Estimates for ideal, clean interfaces

Task: estimate the ML-r²SCAN+rVV10 result for orthorhombic SrIn2O4(100) grown on cubic K2Te(111).
Answer: work of separation 0.77 J/m²

Q: What does ML-r²SCAN+rVV10 give for tetragonal NbIr(101) grown on orthorhombic PtF4(100) (remark: this method failed a lab check: work of separation)?
A: The work of separation is 4.18 J/m².

Task: estimate the ML-r²SCAN+rVV10 result for Pd(001) on top of LiTaO3(11−20) (remark: this method failed a lab check: a work of adhesion's change between two substrates).
Answer: work of separation 1.12 J/m²

Task: estimate the ML-r²SCAN+rVV10 result for Pnma LaYO3(001) on R-3 Ba2BiSbO6(10-14).
Answer: work of separation 2.24 J/m²

Task: estimate the ML-r²SCAN+rVV10 result for hexagonal MoP(10-10) grown on orthorhombic Pb3O4(110) (remark: this method failed a lab check: work of separation).
Answer: work of separation 0.63 J/m²

Q: What does ML-r²SCAN+rVV10 give for Fm-3m Au(111) on Fm-3m Rh2P(111)?
A: The work of separation is 2.33 J/m².

Task: estimate the ML-r²SCAN+rVV10 result for orthorhombic SiSe2(010) grown on tetragonal Cu2ZnSiTe4(001).
Answer: work of separation 0.45 J/m²

Q: What does ML-r²SCAN+rVV10 give for V(110) on top of ZnF2(110) (remark: this method failed a lab check: a work of adhesion's change between two substrates)?
A: The work of separation is 1.64 J/m².

Task: estimate the ML-r²SCAN+rVV10 result for tetragonal TaAs(103) grown on cubic Fe(100).
Answer: work of separation 3.24 J/m²

Task: estimate the ML-r²SCAN+rVV10 result for cubic Nb3Pt(100) grown on hexagonal NbN(10-12).
Answer: work of separation 4.25 J/m²

Task: estimate the ML-r²SCAN+rVV10 result for hexagonal Be(10-11) grown on cubic KH(100) (remark: this method failed a lab check: work of separation).
Answer: work of separation 0.51 J/m²

Q: What does ML-r²SCAN+rVV10 give for Rh(001) on top of LiCl(110) (remark: this method failed a lab check: a work of adhesion's change between two substrates)?
A: The work of separation is 0.77 J/m².

Task: estimate the ML-r²SCAN+rVV10 result for Y(0001) on top of TaN-terminated tungsten carbide-structured TaN(10−11) (remark: this method has passed no lab check, and failed one on pairs that react).
Answer: work of separation 3.62 J/m²

Q: What does ML-r²SCAN+rVV10 give for tetragonal Mn2Au(001) grown on monoclinic HgCdO2(100) (remark: this method failed a lab check: work of separation)?
A: The work of separation is 3.15 J/m².

Task: estimate the ML-r²SCAN+rVV10 result for cubic YSe(100) grown on hexagonal Cr2AlC(10-10).
Answer: work of separation 1.09 J/m²

Task: estimate the ML-r²SCAN+rVV10 result for cubic Cr(100) grown on hexagonal TiB2(0001).
Answer: work of separation 5.55 J/m²

Q: What does ML-r²SCAN+rVV10 give for trigonal PtSe2(0001) grown on tetragonal BaHBr(001) (remark: this method failed a lab check: work of separation)?
A: The work of separation is 0.29 J/m².

Q: What does ML-r²SCAN+rVV10 give for Fm-3m Ir2P(100) on I-4 ZnIn2Se4(001) (remark: this method failed a lab check: work of separation)?
A: The work of separation is 2.33 J/m².

Task: estimate the ML-r²SCAN+rVV10 result for Pb(001) on top of Ni2B(101) (remark: this method has passed no lab check, and failed one on pairs that react).
Answer: work of separation 2.23 J/m²

Q: What does ML-r²SCAN+rVV10 give for Cmmm Nb5B6(010) on I4/mmm TiAl3(101)?
A: The work of separation is 4.01 J/m².

Task: estimate the ML-r²SCAN+rVV10 result for trigonal NiTe2(0001) grown on cubic LaBi(100).
Answer: work of separation 0.85 J/m²

Task: estimate the ML-r²SCAN+rVV10 result for tetragonal Sr3SiO5(101) grown on rhombohedral Ge4As2Te7(0001).
Answer: work of separation 0.63 J/m²

Q: What does ML-r²SCAN+rVV10 give for Fm-3m InTe(111) on F-43m SiC(110) (remark: this method failed a lab check: work of separation)?
A: The work of separation is 1.83 J/m².

Task: estimate the ML-r²SCAN+rVV10 result for P63/mmc CuS(0001) on I41/amd MoB(001).
Answer: work of separation 2.37 J/m²

Task: estimate the ML-r²SCAN+rVV10 result for Im-3m Na(100) on Fm-3m BaF2(110) (remark: this method failed a lab check: work of separation).
Answer: work of separation 0.45 J/m²

Q: What does ML-r²SCAN+rVV10 give for tetragonal Zr2Ni(101) grown on hexagonal MoSe2(0001) (remark: this method failed a lab check: work of separation)?
A: The work of separation is 1.35 J/m².

Task: estimate the ML-r²SCAN+rVV10 result for tetragonal AgAlSe2(101) grown on cubic TiNiSn(110).
Answer: work of separation 1.58 J/m²

Task: estimate the ML-r²SCAN+rVV10 result for orthorhombic PtO2(100) grown on cubic Rb2Se(110).
Answer: work of separation 1.18 J/m²

Task: estimate the ML-r²SCAN+rVV10 result for cubic SnF3(100) grown on SiC(100) [F-43m].
Answer: work of separation 3.17 J/m²

Q: What does ML-r²SCAN+rVV10 give for Pm-3m PaIr3(110) on P63/mmc TaS2(0001)?
A: The work of separation is 2.37 J/m².

Task: estimate the ML-r²SCAN+rVV10 result for tetragonal MoB(001) grown on cubic AlP(100) (remark: this method failed a lab check: work of separation).
Answer: work of separation 2.5 J/m²

Q: What does ML-r²SCAN+rVV10 give for hexagonal ZrNi3(10-11) grown on hexagonal YCo5(10-10)?
A: The work of separation is 4.42 J/m².